Surrogate-model predictions

According to estimated r²SCAN+rVV10, LaRh<sub>2</sub>(111) [Fd-3m] deposited on cobalt(10-10) [P6<sub>3</sub>/mmc] has an interfacial work of separation of 2.8 J m-2. According to estimated r²SCAN+rVV10, lithium bromide (100) [Fm-3m] deposited on SrCu<sub>2</sub>O<sub>2</sub>(101) [I4<sub>1</sub>/amd] has an interfacial work of separation of 0.5 J m-2. At the estimated r²SCAN+rVV10 level, bismuth(0001) [R-3m] deposited on ruthenium dioxide (101) [P4<sub>2</sub>/mnm] shows an interfacial work of separation of 0.7 J m-2. At the estimated r²SCAN+rVV10 level, ditantalum boride (101) [I4/mcm] deposited on calcium stannate (100) [Pnma] (remark: this method failed a lab check: work of separation) shows an interfacial work of separation of 3.9 J m-2. According to estimated r²SCAN+rVV10, zinc(0001) [P6<sub>3</sub>/mmc] deposited on holmium(0001) [P6<sub>3</sub>/mmc] has an interfacial work of separation of 2.4 J m-2. According to estimated r²SCAN+rVV10, YNi<sub>2</sub>(111) [Fd-3m] deposited on gold(111) [Fm-3m] has an interfacial work of separation of 3.2 J m-2. At the estimated r²SCAN+rVV10 level, nickel ditelluride (0001) [P-3m1] deposited on sodium chloride (100) [Fm-3m] (remark: this method failed a lab check: work of separation) shows an interfacial work of separation of 0.2 J m-2. At the estimated r²SCAN+rVV10 level, CZTSe(100) [I-4] deposited on thorium oxyselenide (001) [P4/nmm] shows an interfacial work of separation of 0.4 J m-2.